Output of a DFT surrogate for real and hypothetical materials

hexagonal Zr₂N₂S(0001)/cubic GeTe(110) heterostructure / ML-r2SCAN+rVV10 with HSE06 band edges / hole barrier from Zr₂N₂S into GeTe -1.6 eV
BaNi₂(PO₄)₂ (space group No. 148), Oᵢ / ML-r2SCAN with HSE06 band edges (remark: further charges may be stable) / (0/+) charge transition level above the VBM 1.1 eV
CsB₄O₆ (space group No. 148) / ML-r²SCAN / shear modulus G 21 GPa
CrVSiO5 (space group C2/c), O migration by the vacancy mechanism, charge: -2, path: the easiest / ML-r2SCAN on a learned potential's paths / migration energy barrier 1.0 eV
FeRu6Sn4 (space group P-6m2) / ML-r²SCAN / estimated band gap Eg 0.0 eV
Li₃Y₅Mn₈S₂O₂₈ (space group No. 2), Y vacancy diffusion, ion charge: 3, path: the easiest / ML-r2SCAN+U on a learned potential's paths / migration energy barrier 2.8 eV
Pnma PtSi(100) on P63/mmc Ho(10-10), fit 3 / ML-r2SCAN+rVV10 (remark: this method failed a lab check) / ideal work of separation 4.0 J/m²
Pm-3m SrTiO3(110) on I4/mmm Sr3Ti2O7(001) / ML-r2SCAN+rVV10 with HSE06 band edges / hole barrier from SrTiO₃ into Sr₃Ti₂O₇ -1.1 eV
Li₂Mg₃SnP₄ (space group No. 111), Mg_Li / ML-r2SCAN with HSE06 band edges (remark: further charges may be stable) / (0/+) charge transition level above the VBM 1.7 eV
PdSiS3 (space group Cmmm) / ML-r²SCAN / E_f -0.6 eV/atom
Cr₂Co₅Si₅W₃ (space group No. 102), Co–W exchange defect, charge: 0 / ML-r²SCAN / total energy change on exchanging the positions of two nearby atoms 1.2 eV
amorphous Al₀.₆₄Si₀.₂Na₀.₁₆Ox / ML-r2SCAN+rVV10 (remark: a learned potential made the glass) / Young's modulus 102 GPa
CaSrZnAs₂ (100) surface (space group No. 36), from the bulk band edges / ML-HSE / ionization potential 4.0 eV
I4/mmm Na2HgO2(001) on P63mc CdS(10-10) / ML-r2SCAN+rVV10 (remark: this method failed a lab check) / ideal work of separation 0.5 J/m²
Zr₆PN (space group No. 163) / ML-r²SCAN / ρ(300 K) 182 uOhm cm
In₀.₁₂₅Ga₀.₈₇₅As₀.₂₅Sb₀.₇₅/InAlP (In fraction 0.5625) heterostructure grown on InAs(001) / ML-HSE06 with spin–orbit coupling (remark: this method failed a lab check) / electron barrier from In₀.₁₂₅Ga₀.₈₇₅As₀.₂₅Sb₀.₇₅ into In₀.₅₆₂₅Al₀.₄₃₇₅P 0.2 eV